# A fitted model's guesses for possibly hypothetical materials

Crystal	Symmetry	Method	Result
Sn3Ir2RhSc3	P-62m	ML-r2SCAN meta-GGA	bulk modulus 135 GPa
Au2Bi4Ni2Ba3	Pm	ML-r²SCAN+rVV10	estimated E_g (with SOC) 0.00 eV